Estimates, from a fitted model

# ML-estimated Debye characteristic temperature [K]
Ge1 Nb1 Ni1 392
Hf2In0.23Ge0.77C (P63/mmc) 388
As1 Ga2 Li1 288
Ta5Ge2.4Si1.6Zn4 (I4/m) 362
GdZn2Pb 217
Mg1 Ni1 Sn1 328
TmGaSb2 224
B2 Ni2 Ru1 Y1 508